Surrogate-model predictions

The Ni_Al-Si_Al complex in θ-Al2O3 (C2/m) was studied in surrogate HSE06, where its pair binding energy (Ni_Al(-1) + Si_Al(+1) → Ni_Al–Si_Al(0)) equals 0.57 eV.
Within ML-HSE06, a complex of Ag replacing a Hf atom and a Li_i interstitial in monoclinic HfO2 (P21/c) is found to have a binding energy of the +2 complex of 0.2 eV.
An interstitial Al atom adjacent to Br on the N sublattice in wurtzite AlN (P63mc) was studied in ML-estimated HSE06, where its binding energy for Br_N(+2) + Al_i(+2) → Br_N–Al_i(+4) equals -1.73 eV.
Within estimated HSE06, the Ga vacancy beside a Te_O substitution in β-Ga2O3 is found to have an energy released by the reaction Te_O(0) + v_Ga(-3) → Te_O–v_Ga(-3) of 1.42 eV.
Br replacing an O atom paired with a C_O substitution in HfZrO4 (Pc) (an ordered alloy) was studied in estimated HSE06, where its reaction energy gain for Br_O(+1) + C_O(-2) → Br_O–C_O(-1) equals 0.61 eV.
Magnesium on the silicon site next to interstitial sodium in α-quartz SiO2 (P3221) was studied in ML-estimated HSE06, where its binding energy, neutral complex from neutral partners equals 6.93 eV.
Interstitial Cl next to interstitial vanadium (V, which isn't a vacancy) in diamond cubic Si (Fd-3m) was studied in ML-estimated DFT-HSE06, where its binding energy E_b (E_F at the CBM, positive = bound) equals 1.41 eV.
A complex of sodium in place of one gallium atom and a Sb_Ga substitution in wurtzite GaN was studied in estimated HSE06, where its pair binding energy at total charge +1 equals 1.16 eV.